- ZrNb2Tl3 (Immm), (110) surface: an ML model of the study of adsorption in HSE06+D4 (starting from r²SCAN+rVV10's structures) HSE06-D4 adsorption energy of CO -2.35 eV
- AlSb(110) [F-43m]/Ba3Nb2O8(0001) [R-3m] heterointerface: ML-r²SCAN+rVV10 with HSE06 band edges valence band offset (film relative to the substrate) 1.49 eV
- WInMg2O6 (No. 1): ML-r²SCAN+U and HSE06 optical dielectric constant 4.27
- LaScTe3 (Pnma), (111) surface: ML-DFT (r2SCAN) ionization energy 5.03 eV
- Cr2Ce2C3 (No. 12), Cr/Ce site exchange, charge: 0: ML-DFT (r2SCAN) site-exchange energy for two neighboring atoms 3.80 eV
- F-43m BP(110) on R-3m Bi2GeTe4(0001): ML-r²SCAN+rVV10 (remark: this method failed a lab check) work of separation 0.31 J m⁻²
- Zn(0001) deposited on Mo2C(101) (ζ-Fe2N structure): ML-r²SCAN+rVV10 (remark: this method failed a lab check) work of separation 2.67 J m⁻²
- Sc2RuSn3 (P63/mmc), neutral Sn vacancy, Sn-rich: ML-DFT (r2SCAN) formation energy 1.07 eV
- Mg8NiSe2 (C2/m): ML-DFT (r2SCAN) predicted VBM–CBM gap 0.00 eV
- junction between In0.875Al0.125As0.5P0.5 and Cd0.4375Mg0.5625S0.4375Se0.5625 on a (001) Zn0.375Cd0.625Se substrate: ML-HSE06 + spin-orbit coupling (remark: this method failed a lab check) conduction band offset (second layer relative to the first layer) 0.34 eV
- amorphous Zr83B9Ni8 oxide: ML-r²SCAN+rVV10 (remark: a learned potential made the glass) energy of formation -3.48 eV atom⁻¹
- AuCa8Sb5 (No. 82), calcium vacancy, in the growth limit that most favours this defect: ML-r²SCAN with HSE06 band edges (remark: further charges may be stable) formation energy for EF in the middle of the band gap 0.94 eV
- Mn2SrP2(10-12) surface (No. 164), from the bulk band edges: ML-hybrid DFT (HSE06) ionization energy 4.07 eV
- Au2Mg3Ca4 (No. 12): ML-DFT (r2SCAN) predicted VBM–CBM gap 0.00 eV
- In0.1875Ga0.8125As0.25Sb0.75/In0.375Al0.625As0.75Sb0.25 on In0.25Al0.75Sb(001): ML-HSE06 + spin-orbit coupling (remark: this method failed a lab check) valence band offset (first layer relative to the second layer) 0.41 eV
- CdPbSeO6 (No. 163): ML-r²SCAN+rVV10 heat of formation -0.95 eV atom⁻¹